crystal & theory & remark & Schottky barrier to the conduction band [eV] \\
\hline
monolayer MoTe2 on Tl(0001) & ML-r2SCAN+rVV10 with HSE06 band edges & this method failed a lab check & 0.4 \\
monolayer SnSe on Os(0001) & ML-r2SCAN+rVV10 with HSE06 band edges & this method failed a lab check & 0.7 \\
single-layer WS$_{2}$ supported on TiSe$_{2}$ & ML-r2SCAN+rVV10 with HSE06 band edges & this method failed a lab check & 1.6 \\
monolayer ZrS3 on Pt(110) & ML-r2SCAN+rVV10 with HSE06 band edges & this method failed a lab check & 0.4 \\
single-layer α-In$_{2}$Se$_{3}$ (tetrahedral In down) supported on Al(111) & ML-r2SCAN+rVV10 with HSE06 band edges & this method failed a lab check & 0.2 \\
monolayer MoSe2 on 1T-TaS2 & ML-r2SCAN+rVV10 with HSE06 band edges & this method failed a lab check & 1.3 \\
single-layer TiS$_{3}$ supported on Ni(100) & ML-r2SCAN+rVV10 with HSE06 band edges & this method failed a lab check & 0.1 \\
monolayer BiOI on Ni(111) & ML-r2SCAN+rVV10 with HSE06 band edges & this method failed a lab check & -0.6 \\
single-layer phosphorene supported on Pt$_{3}$Sn(111) & ML-r2SCAN+rVV10 with HSE06 band edges & this method failed a lab check & 0.4 \\
monolayer PdSe2 on NiSi2(110) & ML-r2SCAN+rVV10 with HSE06 band edges & this method failed a lab check & 1.0 \\
single-layer HfSe$_{2}$ supported on CoSi$_{2}$(110) & ML-r2SCAN+rVV10 with HSE06 band edges & this method failed a lab check & 0.3 \\
single-layer WSSe (Se side down) supported on Os(10$\bar{1}$0) & ML-r2SCAN+rVV10 with HSE06 band edges & this method failed a lab check & 1.0 \\